Surrogate-model predictions for possibly hypothetical materials (not calculations).

Q: What does ML-r2SCAN and r2SCAN+rVV10 give for NaAsF6 (sodium hexafluoroarsenate) in Amm2?
A: The ε∞ is 1.88.

Q: What does ML-r2SCAN give for ZnTaO3 in P-1?
A: The ε∞ is 5.41.

Q: What does ML-HSE06 give for HfTa2O7 in Pnma?
A: The ε∞ is 4.45.

Task: estimate the ML-HSE06 result for AlVBO4 in P4122.
Answer: ε∞ 3.62

Task: estimate the ML-r2SCAN+U+rVV10 and HSE06 result for AlCl3 (aluminum chloride) in P312.
Answer: ε∞ 3.05

Task: estimate the ML-r2SCAN+U and HSE06 result for FrCo8Sn7F46 in R-3.
Answer: ε∞ 2.20

Q: What does ML-r2SCAN give for LiAg2SbTeS3 in Pmn21?
A: The ε∞ is 7.13.

Q: What does ML-HSE06, on the structure from r2SCAN+U give for CaTi2O5 in Cmcm?
A: The ε∞ is 4.25.